These calculated values have been blurred a little, so none is exact

With approximate HSE06, we obtain for B on Ge's site next to S on Ge's site in diamond-cubic Ge a complex binding energy with E_F at the valence band's top of 0.42 eV.
With approximate HSE06, we obtain for the Ga_Al-N_O complex in α-Al2O3 a neutral complex dissociation energy of 0.16 eV.
With approximate HSE06, we obtain for the Si-on-Hf substitution next to Ta on the Hf sublattice in Hf0.5Zr0.5O2 in hafnia's polar orthorhombic form, with Hf and Zr in alternate (001) planes a binding energy (positive if they attract) (between neutral defects) of 0.23 eV.
Calculations on a nearest-neighbor pair of substitutional La on the Hf sublattice and La replacing a Hf atom in polar orthorhombic HfO2 with approximate HSE06 yield a E_B (neutral) of 0.2 eV.
With approximate HSE06, we obtain for Ti on Ga's site next to a vacancy of O in beta-Ga2O3 an energy lowering upon pairing, Ti_Ga(0) + v_O(0) → Ti_Ga–v_O(0) of 0.45 eV.
Calculations on the 1NN complex of the Na-on-Cd substitution with a vacant Cd site in zinc-blende CdTe with approximate HSE06 yield an energy gain upon Na_Cd(-1) + v_Cd(0) → Na_Cd–v_Cd(-1) of 0.43 eV.
With approximate HSE06, we obtain for a complex of Ge at a site normally held by Si and a single C atom replacing Si at nearest-neighbour separation in 4H-SiC a fixed-charge binding energy for C_Si(0) + Ge_Si(0) → C_Si–Ge_Si(0) of 0.56 eV.
Calculations on the first-neighbour pair formed by the Li-on-Zn substitution and the N-on-O substitution in crystalline InGaZnO4, with Ga and Zn ordered in rows with approximate HSE06 (remark: Li_Zn–N_O(+4) has rearranged away from the named sites; Li_Zn–N_O(+4) may not be converged; N_O(+4) may not be converged) yield a pair binding energy (Li_Zn(0) + N_O(+4) → Li_Zn–N_O(+4)) of 0.89 eV.
With approximate HSE06, we obtain for a single Na atom replacing Zn adjacent to Na substituting for Zn in wurtzite ZnO (P63mc) (remark: a level of Na_Zn may be missing) a defect-pair binding energy for Na_Zn(-1) + Na_Zn(-1) + h⁺ → Na_Zn–Na_Zn(-1) of 0.79 eV.
Calculations on a complex of a Ge_Ga substitution and Li on the Ga site in wurtzite GaN with approximate HSE06 yield a defect-pair binding energy for Ge_Ga(+1) + Li_Ga(-2) → Ge_Ga–Li_Ga(-1) of 0.99 eV.
Calculations on the nearest-neighbour configuration of Zn occupying one Si site and substitutional Zn on the Si site in Si-I with approximate HSE06 yield a binding energy (positive if they attract) (Zn_Si(-1) + Zn_Si(0) → Zn_Si–Zn_Si(-1)) of 1.34 eV.
With approximate HSE06, we obtain for germanium on the silicon site paired with substitutional sulfur on the oxygen sublattice in quartz (SiO2) (P3221) a binding energy in the neutral charge state of 0.78 eV.
With approximate HSE06, we obtain for H at an interstitial site adjacent to Al at a site normally held by Zn in zinc-blende ZnTe a fixed-charge binding energy (q = 0) of 0.77 eV.
Calculations on the Ga_Zr-Hf_Zr complex in m-ZrO2 with approximate HSE06 yield a binding energy (positive if they attract) (Ga_Zr(0) + Hf_Zr(0) → Ga_Zr–Hf_Zr(0)) of 0.03 eV.
Calculations on C on O's site next to Sn on In's site in bixbyite In2O3 (Ia-3) with approximate HSE06 (remark: C_O–Sn_In(+5) may not be converged; the host may rearrange around C_O(+4)) yield a binding energy associated with C_O(+4) + Sn_In(+1) → C_O–Sn_In(+5) of -0.49 eV.
Calculations on Al on Ti's site next to Ga on Ti's site in rutile TiO2 (P42/mnm) with approximate HSE06 (remark: sensitive to the host's soft mode; the host may rearrange around Al_Ti–Ga_Ti(+1)) yield a binding energy (positive if they attract) (Al_Ti(+1) + Ga_Ti(0) → Al_Ti–Ga_Ti(+1)) of 0.94 eV.
With approximate HSE06, we obtain for Te at a site normally held by P in the first coordination shell of Zn at a site normally held by Ga in zinc-blende GaP a binding energy with the Fermi level at the conduction band's bottom of 0.66 eV.
Calculations on a C interstitial paired with interstitial H in diamond (C) with approximate HSE06 yield a binding energy associated with C_i(0) + H_i(+1) → C_i–H_i(+1) of 3.74 eV.